Machine-learning estimates (not simulated directly):

junction between PbGe0.75Ti0.25O3 and KNbO3, pseudomorphic on Ba0.5Pb0.5TiO3(001)
functional: an ML model of a dielectric-dependent hybrid + spin-orbit coupling
remark: this method failed a lab check
hole barrier from PbTi0.25Ge0.75O3 into KNbO3: 0.8 eV

La in Rh at 750 K
functional: ML-r2SCAN
ΔG_seg (bulk → GB): -1.8 eV